ML-DFT-r2SCAN predicts that trigonal Ga$_4$Al$_2$O$_9$ (P-3c1) has a B$_0$ of 241 GPa.

ML-r2SCAN+rVV10 predicts that CoCl$_2$ in bilayer form (remark: this method failed a lab check) has a work of adhesion (W$_{ad}$) of 0.207 J m-2.

ML-DFT-r2SCAN predicts that $\mathrm{V_{Al}}^{×}$ in orthorhombic YAlGe$_2$ (Immm) (Al-rich) has an E$_f$ of 0.55 eV.

ML-DD-RSH-CAM predicts that Ga on Zn's site in Cu2ZnSnSe4 (I-4) (remark: further charges may be stable) has a trap level E$_t$ − E$_v$ (+1/0) of 1.16 eV.

an ML model of the study of adsorption in HSE06 (starting from r2SCAN+rVV10's structures) predicts that a (10-10)-oriented surface of Ti2TlN (No. 194) has an adsorption energy E$_{ads}$ of O at the HSE06 level of -1.60 eV.

ML-r2SCAN with HSE06 band edges gives ScSe on CdSe(0001) (remark: this method failed a lab check) a φ$_{Bn}$ of -0.35 eV.

ML-r2SCAN+rVV10 predicts that a (201)-oriented surface of tetragonal BaCsTeF (P4/nmm) has a valence band maximum below the vacuum level of 3.59 eV.

ML-DFT-r2SCAN gives orthorhombic MnZnSiS$_4$ (Pnma) a clamped-ion dielectric permittivity ε(∞) of 5.55.